Estimates for ideal, clean interfaces

Calculations on CuPd(110) on TiO2(101) (rutile structure) with ML-r2SCAN+rVV10 (remark: this method failed a lab check: a work of adhesion's change between two substrates) yield an interface separation energy of 1.1 J/m².

Calculations on ZnTe(100) [F-43m] on MgCl2(0001) [P-3m1] with ML-r2SCAN+rVV10 yield a work of separation per unit area of 0.2 J/m².

With ML-r2SCAN+rVV10, we obtain for LaPt2(100) [Fd-3m] on TiC(100) [Fm-3m] a work of separation per unit area of 2.3 J/m².

Calculations on Nb2GaC(0001) [P6_3/mmc] on IrSi(010) [Pnma] with ML-r2SCAN+rVV10 yield a work of separation per unit area of 5.1 J/m².

With ML-r2SCAN+rVV10, we obtain for AuSn(10-10) [P6_3/mmc] on BN(0001) [P6_3/mmc] (remark: this method failed a lab check: work of separation) a work of separation per unit area of 0.3 J/m².

Calculations on Nb21S8(110) [I4/m] on RhTe(10-10) [P6_3/mmc] with ML-r2SCAN+rVV10 yield a work of separation per unit area of 3.1 J/m².

With ML-r2SCAN+rVV10, we obtain for SiO2(001) [I-42d] on HoN(100) [Fm-3m] a work of separation per unit area of 2.8 J/m².

With ML-r2SCAN+rVV10, we obtain for Ir(110) [Fm-3m] on HfS3(001) [P2_1/m] (remark: this method failed a lab check: work of separation) a work of separation per unit area of 1.8 J/m².

Calculations on As2Te3(100) [C2/m] on InSe(0001) [R3m] with ML-r2SCAN+rVV10 yield a work of separation per unit area of 0.2 J/m².

Calculations on Fm-3m Cs2SnCl6(100) on P63mc CuI(10-10) with ML-r2SCAN+rVV10 yield a work of separation per unit area of 0.2 J/m².

With ML-r2SCAN+rVV10, we obtain for Cmcm TaB(111) on Cmcm ZrSi2(010) a work of separation per unit area of 4.3 J/m².

Calculations on LuMg(110) [Pm-3m] on GdGaO3(110) [Pnma] with ML-r2SCAN+rVV10 (remark: this method failed a lab check: work of separation) yield a work of separation per unit area of 2.4 J/m².

With ML-r2SCAN+rVV10, we obtain for ZnSe(100) [F-43m] on WSe2(0001) [P6_3/mmc] a work of separation per unit area of 0.3 J/m².

Calculations on I4/m Ta4N5(100) on I4/mcm TiSb2(101) with ML-r2SCAN+rVV10 yield a work of separation per unit area of 2 J/m².

With ML-r2SCAN+rVV10, we obtain for Pm-3m LaPb3(110) on P63/mmc Re(0001) a work of separation per unit area of 2.3 J/m².

With ML-r2SCAN+rVV10, we obtain for Fm-3m HfN(100) on Fm-3m ThGe(100) a work of separation per unit area of 1.6 J/m².